# Approximate values from a learned model (not calculations)

* amorphous Hf0.45La0.25Zr0.16Te0.14O1.875: ML-r2SCAN meta-GGA (remark: a learned potential made the glass) static dielectric constant 20.5
* cubic AcH2(111) grown on tetragonal TiAl3(112): ML-r2SCAN+rVV10 (remark: this method failed a lab check) work of separation 1.63 J/m²
* Cs2RbAcBr6 [P21/c], (012) surface: ML-r2SCAN+rVV10 surface energy 0.24 J/m²
* AcFS [P-6m2]: ML-r2SCAN meta-GGA hole mass 1.34 m_e
* YSbO3 [R3m]: ML-r2SCAN meta-GGA electronic permittivity 3.73
* Zr3Ru2Ge3 [Cmcm, No. 63]: ML-r2SCAN meta-GGA plasma frequency 2.68 eV
* ScTi2Sb [Pm, No. 6]: ML-r2SCAN meta-GGA phonon-limited resistivity at 300 K 108 μΩ cm
* Sc12Ir3C4N [C2/m]: ML-r2SCAN meta-GGA mean linear thermal expansion at 300 K 8.0 ppm/K
* SrCuAlGe2(001) slab [I-4m2, No. 119]: ML-r2SCAN meta-GGA surface energy 0.81 J/m²
* BaMnSc2S5 [Amm2]: ML-HSE06 hybrid DFT predicted band gap 2.07 eV
* NiPd2GaSi2 [Pnma, No. 62]: ML-r2SCAN meta-GGA plasma frequency 4.79 eV
* TiCu2Al/GaAs(001): ML-r2SCAN with HSE06 band edges (remark: this method failed a lab check) electron barrier 0.42 eV